Estimated by a model fitted to DFT

| Compound | Functional | Remark | Work of separation [J/m²] |
|---|---|---|---|
| YGe$_{3}$ (010) [Cmcm] grown on ZrTe (10$\bar{1}$1) [P$\bar{6}$m2] | ML-r2SCAN+rVV10 | - | 2.42 |
| Fd-3m YRh2(110) on P-62m TaN(10-11) | ML-r2SCAN+rVV10 | - | 3.41 |
| Co (10$\bar{1}$0) [P6$_{3}$/mmc] grown on AgAlTe$_{2}$ (101) [I$\bar{4}$2d] | ML-r2SCAN+rVV10 | this method failed a lab check: work of separation | 1.7 |
| P63/mcm Zr5Ge3(10-10) on Pm-3m ZrRh3(110) | ML-r2SCAN+rVV10 | - | 4.94 |
| TiAl$_{3}$ (112) [I4/mmm] grown on SrTe (100) [Fm$\bar{3}$m] | ML-r2SCAN+rVV10 | this method failed a lab check: work of separation | 0.7 |
| Ta (110) [Im$\bar{3}$m] grown on Ta$_{2}$GaC (0001) [P6$_{3}$/mmc] | ML-r2SCAN+rVV10 | - | 5.75 |
| Ba$_{3}$GeO (010) [Pnma] grown on CaWO$_{4}$ (001) [I4$_{1}$/a] | ML-r2SCAN+rVV10 | - | 0.93 |
| Bi$_{2}$Al$_{4}$O$_{9}$ (010) [Pbam] grown on Mg$_{2}$Si (110) [Fm$\bar{3}$m] | ML-r2SCAN+rVV10 | - | 0.68 |
| TmNiSb (110) [F$\bar{4}$3m] grown on YNiSb (100) [F$\bar{4}$3m] | ML-r2SCAN+rVV10 | - | 2.13 |
| W(110) on N-ended Ti3AlN(111) (antiperovskite structure) | ML-r2SCAN+rVV10 | this method has passed no lab check, and failed one on pairs that react | 4.79 |
| Tc (10$\bar{1}$1) [P6$_{3}$/mmc] grown on Rb$_{2}$Se (111) [Fm$\bar{3}$m] | ML-r2SCAN+rVV10 | this method failed a lab check: work of separation | 0.93 |
| SrNbO$_{3}$ (010) [Pnma] grown on TlBiS$_{2}$ (01$\bar{1}$2) [R$\bar{3}$m] | ML-r2SCAN+rVV10 | this method failed a lab check: work of separation | 1.17 |